| Compound | Symmetry | Case | Method | Electron work function [eV] |
|---|---|---|---|---|
| Pd2RuSi3 | P63/mmc | (0001) surface | ML-r2SCAN | 4.60 |
| Sr$_{3}$La$_{3}$Rh$_{2}$Au$_{4}$ (01$\bar{1}$5) | R$\bar{3}$m | - | ML-LDA | 2.95 |